Please note that all values here are machine-learned estimates of the indicated method's results, not actual calculations or measurements. Some random noise has been added.

At the surrogate r2SCAN level, the dopant segregation energy for an interstitial Cl atom at the buried interface of Rh2Ge-covered Ge(111) (remark: an idealized interface) is -2.6 eV.
Q: What is the surrogate r2SCAN best-site segregation energy for TaNi2Ga (relaxed from COD 1522471) on Si(110) with one B atom in an interstitial position at the interface (remark: an idealized interface)? A: about -3.3 eV.
What does surrogate r2SCAN give for the bulk-to-interface transfer energy (dopant energy at the best interface site minus that in the semiconductor) of one vanadium atom in an interstitial position at the boundary between SiGe(110) and a film of Sb (remark: an idealized interface)? about 0.0 eV.
For the Se_Si substitutional defect in the interfacial region of Sc2Pt/Si(110) (remark: an idealized interface), the best-site segregation energy at the surrogate r2SCAN level of theory is -2.1 eV.
In the case of substitutional As at the interface that Si(001) forms with ZrW2 (remark: an idealized interface), the segregation energy (dopant energy at the best interface site minus that inside the semiconductor) from surrogate r2SCAN is -0.79 eV.
Surrogate r2SCAN | Se on a host lattice site at the interface that Si(111) forms with Y5Ge3 (remark: an idealized interface) | bulk-to-interface segregation energy | -3.68 eV
For the segregation energy (best interface site versus semiconductor bulk, negative values favour pile-up) of substitutional S on the Ge site at the ZrGe/Ge(110) interface (remark: an idealized interface), surrogate r2SCAN yields -3.13 eV.
Within surrogate r2SCAN, the interfacial dopant segregation energy for a single Mg atom replacing Si at the buried interface of Ir2Si (Co2Si type)-covered Si(110) (remark: an idealized interface) comes to -2.8 eV.
Surrogate r2SCAN puts the segregation energy (minimum dopant energy over interface sites minus its energy within the semiconductor) for interstitial Li at the boundary between Si(111) and a film of PtGe (MnP type) (remark: an idealized interface) at -1.0 eV.
The surrogate r2SCAN prediction for the segregation energy of Bi on a host lattice site sitting between the Os film and the Si(001) surface (remark: an idealized interface) is -0.9 eV.
Surrogate r2SCAN puts the segregation energy per dopant atom for the Mg_Ge substitutional defect located at the Ge(001)/Hf2Si boundary (remark: an idealized interface) at -1.89 eV.
When the Be-on-Si substitution at the interface of Si(001) with an overlayer of Pt2Ge (Fe2P type) (remark: an idealized interface) is treated with surrogate r2SCAN, the interface segregation energy (referenced to the dopant inside the semiconductor, negative if the best interface site attracts it) is -2.7 eV.
The surrogate r2SCAN functional places the best-site segregation energy (interface minus semiconductor interior) for the S interstitial sitting between the amorphous Zr0.7La0.3O1.85 film and the Si(001) surface (remark: an idealized interface; a learned potential made the glass) at -1.6 eV.
